Properties predicted by machine learning for real and hypothetical materials:

Nb9VO25 (I-4, No. 82) / ML-r²SCAN+U / static relative permittivity: 56
Hf3TiS8 (P-42m) / ML-DFT-r2SCAN / static relative permittivity: 42
AlVFePO8 (P2_1/c, No. 14) / ML-r²SCAN+U and HSE06 / static relative permittivity: 9
C4H7InO5 (Cmcm, No. 63) / ML-DFT-r2SCAN / static relative permittivity: 4.5
BeSb2Pb2O7 (P-31m, No. 162) / ML-DFT-HSE06 / static relative permittivity: 19
Pr3InO6 (R-3, No. 148) / ML-DFT-PBEsol / static relative permittivity: 14
InSSe (Pnma, No. 62) / ML-r²SCAN and r²SCAN+rVV10 / static relative permittivity: 12
Na4HoPSe4O2 (P-1, No. 2) / ML-r²SCANh / static relative permittivity: 10
LuAcAl2O6 (Pmn21) / ML-DFT-r2SCAN / static relative permittivity: 21
LiCdP (R-3m, No. 166) / ML-DFT-r2SCAN / static relative permittivity: 19
Na2SnO2 (Imma, No. 74) / ML-DFT-r2SCAN / static relative permittivity: 8
K4Na3Li3Fe2O8 (R3m, No. 160) / ML-r²SCAN+U and HSE06 / static relative permittivity: 10
C4H6N4O8 (P-1) / ML-DFT-HSE06 / static relative permittivity: 4.1
Cd2TiO4 (Imma) / ML-r²SCAN+U and HSE06 / static relative permittivity: 37
NbAlBi6O13 (P21) / ML-DFT-HSE06 / static relative permittivity: 42
Ag2NiGaF7 (Imma, No. 74) / ML-r²SCAN+U and HSE06 / static relative permittivity: 8
Ba6La2Al4O15 (P2/c, No. 13) / ML-r²SCANh / static relative permittivity: 21
PbCoOsO6 (P312, No. 149) / ML-r²SCAN+U and PBEsol+U / static relative permittivity: 36
Bi4Ge3O12 (I-43d, No. 220) / ML-DFT-r2SCAN / static relative permittivity: 15
CaBiVO5 (P-1, No. 2) / ML-DFT-r2SCAN / static relative permittivity: 15
Pr3HfP2F7 (P6_3/mmc, No. 194) / ML-DFT-r2SCAN / static relative permittivity: 25
Na3Ni4O12 (C2, No. 5) / ML-r²SCAN and HSE06 / static relative permittivity: 9
P (P-1, No. 2) / ML-r²SCAN and r²SCAN+rVV10 / static relative permittivity: 7
SbPbAu2F11 (Cc, No. 9) / ML-r²SCAN and r²SCAN+rVV10 / static relative permittivity: 8
Ta3Pd4Sb4 (I-42m) / ML-DFT-r2SCAN / static relative permittivity: 21
K2TiTe3 (Cmc21) / ML-r²SCAN and r²SCAN+rVV10 / static relative permittivity: 11
SrZnAl2S5 (P21) / ML-DFT-r2SCAN / static relative permittivity: 10
SrNd2PtO5 (P4/mbm, No. 127) / ML-DFT-r2SCAN / static relative permittivity: 26
double perovskite La2MgHfO6 / ML-r²SCANh / static relative permittivity: 26
AgSbSeS (R3m) / ML-r²SCAN+rVV10 / static relative permittivity: 32
Ca2SnTiO6 (P2_1/c, No. 14) / ML-DFT-r2SCAN / static relative permittivity: 30
Ca2GeO4 (I4_1/acd, No. 142) / ML-DFT-r2SCAN / static relative permittivity: 13